# ML estimates for materials that may not exist

## Sc2MnGa6Pd4Au10 [P1]
ML-DFT (r2SCAN) results
abs. cross section per particle volume (small sphere in water, 400–700 nm): 16.5 μm²/μm³

## CaAl2H8 [C2/m]
ML-r2SCAN shifted to the HSE06 gap results
predicted absorption onset relative to the band gap: 0.565 eV

## Fe3Mg2O8Rh [R-3m, rhombohedral]
ML-r2SCAN+U results
ab-plane hole mass: 3.5 m_e

## CuH6I2N2 [Cmcm, orthorhombic]
ML-r2SCAN+rVV10 results
slope of E_g versus pressure: -52 meV/GPa

## NaMnO2 [I-42d]
ML-r2SCAN+U results
zero-point vibrational energy: 60.2 meV/atom

## FeTa9Ti2 [P4/mmm, tetragonal]
ML-DFT (r2SCAN) results
largest sphere-integrated spin magnetisation: 2.24 μ_B

## C20H22Cl2N2O2 [R-3m, rhombohedral]
ML-r2SCAN+rVV10 shifted to the HSE06 gap results
589 nm absorption coefficient due to k-conserving transitions: 0.0 per μm

## La4Pd [I4/m]
ML-DFT (r2SCAN) results
width of the hyperbolic frequency range: 0.000 eV

## C11H16N2O4S [P2_1, monoclinic]
ML-r2SCAN+rVV10 shifted to the HSE06 gap results
direct optical absorption onset E_onset at 1 μm⁻¹: 4.49 eV

## CuNb2Se4Te2 [C2/m, monoclinic]
ML-r2SCAN+rVV10 results
reflectance at a wavelength of 650 nm: 38.8 %

## GeNi4Tb [Cmmm, orthorhombic]
ML-DFT (r2SCAN) results
F_vib(1000 K): -380 meV/atom

## AlB4C4Li [P2_1/c, monoclinic], (10-1) face
ML-DFT (r2SCAN) results
azimuthally averaged tensile surface stress: 0.02 N/m

## SmTe2 [P4/nmm]
ML-r2SCAN+rVV10 results
ρ_0 × λ: 27.1 ×10⁻¹⁶ Ω m²

## Mn3Mo2O24P6Pt [C2, monoclinic]
ML-r2SCAN+U shifted to the HSE06 gap results
direct optical absorption onset E_onset at 10 μm⁻¹: 2.63 eV

## AuCa2LiN2 [P4_2/mnm, tetragonal]
ML-r2SCAN shifted to the HSE06 gap results
photovoltaic efficiency limit of a 0.5 μm film from direct optical transitions: 22.3 %

## AuIn2Li3 [Fd-3m, cubic]
ML-DFT (r2SCAN) results
N(E_F): 0.315 per eV per atom

## fcc Ag(111) on cubic Cs2GeF6(111)
ML-r2SCAN+rVV10 with HSE06 band edges results
remark: this method failed a lab check
Schottky barrier to the valence band: 5.98 eV

## RaSr4U3O14 [Cmce]
ML-hybrid DFT (HSE06) results
ρ: 6.90 g/cm³

## ZnNi6O8 [Fm-3m]
ML-DFT (r2SCAN) results
energy advantage of parallel spin alignment over the best alternative arrangement: -81 meV per magnetic atom

## Ba3LaMn4P10 [Pm, monoclinic]
ML-r2SCAN+U results
stiffness coefficient c13: 30 GPa

## Cs5O5Sb [C2, monoclinic]
ML-r2SCAN shifted to the HSE06 gap results
index of refraction at 589 nm: 1.85

## Ba3Li9Sc4SnRh3 [I4mm]
ML-DFT (r2SCAN) results
resistivity scaling figure of merit ρλ for the best axis: 26.8 ×10⁻¹⁶ Ω m²

## BiHf2O11ScV2 [R3, rhombohedral]
ML-r2SCAN+U results
saturation magnetization: 0.117 T

## Cl6In2Y [R-3, rhombohedral]
ML-r2SCAN+rVV10 results
ab-plane hole mass: 4.0 m_e